At the ML-r²SCAN+U level, NiGaAlO4 (Cmcm) shows a predicted energy gap of 2.95 eV.
At the ML-r²SCAN level, a-Hf0.56Si0.27Zr0.17O1.263N0.491 (remark: a learned potential made the glass) shows a static relative permittivity εr of 17.7.